Properties predicted by machine learning for real and hypothetical materials (not first-principles results):

ML-r²SCAN gives the (10-10) face of KCu<sub>3</sub>Zr<sub>2</sub>O<sub>6</sub> [P6<sub>3</sub>/mcm] (from the bulk band edges) a VBM depth below vacuum of 4.55 eV. ML-r²SCAN predicts that Hf<sub>3</sub>Ir [Pm-3n] has a plasma frequency ω<sub>p</sub> of 3.31 eV. ML-r²SCAN gives Tb<sub>2</sub>CuGe<sub>4</sub>O<sub>12</sub> [P-1] an effective mass of a hole (m*<sub>h</sub>) of 11.2 m0. ML-r²SCAN predicts that glassy B<sub>13</sub>P<sub>7</sub>N<sub>80</sub> (remark: a learned potential made the glass) has a volumetric mass density of 2.80 g/cc.